| crystal | symmetry | system | method | electron affinity (EA) [eV] |
|---|---|---|---|---|
| RbLaS2(0001) surface | R-3m | from the bulk band edges | ML-DFT-r2SCAN | -0.45 |
| CuNb2O6 | Pbcn | (010) surface, from the bulk band edges | ML-r²SCAN+U | 5.52 |
| Zn2Si2NP3(210) surface | C2 | from the bulk band edges | ML-DFT-r2SCAN | 3.95 |
| Mg2Cd2Te3S(101) surface | C2 | from the bulk band edges | ML-DFT-HSE06 | 3.78 |
| Be2NiN2(110) surface | I4/mmm | from the bulk band edges | ML-DFT-r2SCAN | 4.18 |
| Os2GaAl3(001) surface | C2 | from the bulk band edges | ML-DFT-HSE06 | 3.47 |
| LaAs3S6(001) surface | P2_1/m | from the bulk band edges | ML-r²SCAN+rVV10 | 4.61 |
| Mg2MnWN4(110) surface | Pmn2_1 | from the bulk band edges | ML-DFT-HSE06 | 1.15 |
| Y2ZrSn10Se2S12(1-32) surface | P1 | from the bulk band edges | ML-DFT-r2SCAN | 3.74 |
| Ca2SrO3(21-32) surface | P-3m1 | from the bulk band edges | ML-DFT-HSE06 | -0.28 |
| CaMg3GeN4(112) surface | I4_1/a | from the bulk band edges | ML-DFT-r2SCAN | 1.48 |
| TaMoO4 | Cmmm | (111) surface, from the bulk band edges | ML-DFT-HSE06 | 3.81 |
| selenium trioxide(110) surface | Pm-3m | from the bulk band edges | ML-DFT-r2SCAN | 7.88 |
| RbMgP | P4/nmm | (101) surface, from the bulk band edges | ML-r²SCAN+rVV10 | 0.72 |
| Li2PuO4(100) surface | Pnma | from the bulk band edges | ML-DFT-HSE06 | 3.81 |
| AgTlO(MoO4) | P4_1 | (110) surface, from the bulk band edges | ML-DFT-HSE06 | 4.69 |